README: all listed values are machine-learned estimates of what the stated method would give and should not be cited as calculations or measurements. Some random noise has been added.

If ML-estimated HSE06 is used for Ru at an interstitial site bound to a vacancy decorated with three Sb on adjacent substitutional sites in Ge (Fd-3m) (remark: all defects neutral), the resulting binding energy of the added interstitial is about 2.5 eV.
If ML-estimated HSE06 is used for Si (Fd-3m) containing one Mo atom in an interstitial position attached to the dopant-decorated vacancy CV, the resulting attachment energy (one extra neutral interstitial joining a neutral cluster, positive if bound) is 4.3 eV.
Note on the Au_i defect and an extra Co atom between lattice sites on neighbouring sites in silicon: pairing energy (isolated neutral defects minus neutral pair, positive if bound) with ML-estimated HSE06 is 1.3 eV.
When the Ta_i defect held at a monovacancy with two Ga substituted in its first shell in silicon (remark: all defects neutral) is treated with ML-estimated HSE06, the interstitial-to-cluster binding energy is 2.6 eV.
The value we adopt for the ML-estimated HSE06 pair binding strength (energy by which the neutral pair lies below its separate neutral constituents) of a single Zr interstitial directly beside N on the Si sublattice in SiGe, ordered as zinc blende (the real alloy is random) is about 2.5 eV.
We consider Ta at an interstitial site paired with one Ta atom in place of a host Si atom at nearest-neighbour distance in SiGe, ordered as zinc blende (the real alloy is random), for which the ML-estimated HSE06 defect binding energy (pair and separate parts all uncharged, positive means bound) is about 1.85 eV.
For the complex binding energy (sum of the two neutral formation energies minus that of the neutral pair) of the 1NN complex of Br on the Ge sublattice with Te substituting for Ge in Ge, ML-estimated HSE06 yields 1.6 eV.
Note on a complex of the Hf-on-Si substitution and a single Li atom replacing Ge at nearest-neighbour separation in SiGe (F-43m): binding energy (cost of moving the two defects far apart, all species neutral) with ML-estimated HSE06 is about 2.7 eV.
In the case of a pair of adjacent defects in Ge comprising a single vacancy and substitutional Pt, the neutral complex binding energy from ML-estimated HSE06 is about 1.7 eV.
For the defect-defect binding energy of a complex of Bi on the Si sublattice and the Pd_Ge substitutional defect at nearest-neighbour separation in SiGe (remark: all defects neutral), ML-estimated HSE06 yields 1.4 eV.
For a system consisting of the 1NN complex of Sr substituting for Ge with vanadium substituting for Ge in SiGe, ordered as zinc blende (the real alloy is random) (remark: all defects neutral), the ML-estimated HSE06 pair binding energy is 1.82 eV.
Within ML-estimated HSE06, the pair stabilization energy (energy saved by combining two neutral defects into a neutral complex) for the 1NN complex of the Na-on-Si substitution with Ru at an interstitial site in SiGe comes to 2.2 eV.
System: the Mn_i defect bound to a complex of one vacancy and four N on adjoining lattice sites in silicon; functional: ML-estimated HSE06; sequential binding energy (energy with which the preformed neutral cluster holds one further neutral interstitial): 0.70 eV.
